Estimates, from a fitted model

For each compound: ML-estimated tensile modulus [GPa]; ML-estimated Debye θ [K]; ML-estimated polycrystalline shear modulus [GPa]
La<sub>2</sub>In<sub>0.96</sub>N<sub>0.04</sub>Si<sub>2</sub> 97, 276, 38.3
AlFeNi2 147, 394, 56
Ni<sub>0.7</sub>Zn<sub>0.3</sub>O 202, 548, 78
Ti0.84In0.16 128, 363, 48.2
PtMoZr 211, 296, 76
Ti<sub>0.87</sub>In<sub>0.13</sub> 129, 373, 48.5
LaB<sub>2</sub> 237, 533, 101
Ti<sub>0.28</sub>Zr<sub>0.69</sub>Cr<sub>0.0009</sub>V<sub>0.0291</sub>C 404, 728, 169
Sm2BaLa2O7 141, 368, 56
NiHfSb 159, 284, 59
GaZnMn<sub>6</sub>N<sub>2</sub> 194, 427, 77
CaTm 35.4, 182, 14.6
RhTaS<sub>4</sub> 78, 260, 32.3
Co<sub>3</sub>N<sub>2</sub> (Pnma) 212, 454, 79
YNi4Au 183, 339, 66
IrGa<sub>4</sub>Lu 155, 290, 60
Ce3Mg6TaCl6O10 109, 383, 42.1
V<sub>4</sub>Zr<sub>6</sub>C<sub>7</sub>N<sub>3</sub> (Fm-3m) 397, 680, 162
La<sub>2</sub>AlIn<sub>6.3</sub>Ni<sub>2.7</sub> 99, 259, 37.8
Mg<sub>3</sub>Si<sub>4</sub>Se<sub>2</sub>S<sub>9</sub> 48.5, 301, 18.8
LaSi<sub>5</sub>Rh<sub>4</sub> 230, 435, 89
Ga<sub>2</sub>Ba<sub>2</sub>Eu 32.2, 154, 13.0
Zr<sub>0.95</sub>Y<sub>0.05</sub>O<sub>1.926</sub> 225, 563, 86
V<sub>0.8</sub>Fe<sub>2.2</sub> 227, 477, 88
IrInCa 94, 220, 34.8
Ta<sub>0.33</sub>Fe<sub>0.4275</sub>Mn<sub>0.0225</sub>Al<sub>0.22</sub> 265, 393, 101
CoMn<sub>2</sub>B<sub>2</sub> 317, 632, 127
FeCo<sub>5</sub>B<sub>4</sub> 298, 589, 117
HBMo 381, 706, 157
Hf<sub>0.7</sub>Nb<sub>0.3</sub>B<sub>2</sub> 556, 731, 246
K2Na2Nb2Ga4O13 86, 383, 33.1
Co<sub>4</sub>In<sub>5</sub>Si 155, 327, 59